A fitted model's guesses for possibly hypothetical materials

With ML-r²SCAN+U, we obtain for Ba3NiTa2O9 [Ibam] a CBM effective mass of 1.18 mₑ. Calculations on Ra2MgZr3O9 [P4/mmm, no. 123] with ML-r²SCAN+rVV10, without spin-orbit coupling, over all directions yield a CBM effective mass of 0.60 mₑ. Calculations on Na4CeY3S8 [R-3m, no. 166] with ML-r2SCAN yield a CBM effective mass of 0.75 mₑ. Calculations on BaCrAgMoP3O12 [C2/c, no. 15] with ML-r2SCAN yield a CBM effective mass of 10.2 mₑ. Calculations on scandium chromite (ScCrO3) [R3m, no. 160] with ML-r2SCAN yield a CBM effective mass of 1.95 mₑ. Calculations on Cs6Mn5Be2As6O22 [C2] with ML-r²SCAN+U yield a CBM effective mass of 0.56 mₑ. With ML-r²SCAN+rVV10, we obtain for AcPoBr [Pnma, no. 62] a CBM effective mass of 0.47 mₑ. Calculations on TlYP4O12 [P21/c, no. 14] with ML-r2SCAN yield a CBM effective mass of 1.59 mₑ.